Learned estimates of DFT results for materials that may not exist (not simulated directly):

Compound; Symmetry; Case; Theory; Remark; Result
Be15CoPd2; P3m1, No. 156; -; ML-r²SCAN; -; unscreened plasma frequency 3.7 eV
La6S3SbSe2; C2/m, No. 12; -; ML-r2SCAN+rVV10; -; bulk modulus K 76 GPa
VTe2Au3S2; R-3m; -; ML-r2SCAN+rVV10; -; isotope-pure κ_ph at T = 300 K, averaged over directions (BTE, r2SCAN) 1.3 W/m-K
Cs5CuS8; F-43m, No. 216; -; ML-r²SCAN; -; isotope-pure κ_ph at T = 300 K, averaged over directions (BTE, r2SCAN) 0.5 W/m-K
Ag2CaO12V4; P4/nbm, No. 125; -; ML-r²SCAN; -; electron effective mass 7 m_e
Mg2Fe2O5; Pnma; (001) surface; ML-RPBE; -; carbon adsorption energy calculated with the RPBE functional 4.0 eV
amorphous WCa (atomic ratio W:Ca = 79:21); -; -; ML-r²SCAN; a learned potential made the glass; ρ 12.1 g/cm3
Ir4MnRh9Ti2W2; Pmmm, No. 47; -; ML-r²SCAN; -; unscreened plasma frequency 4.0 eV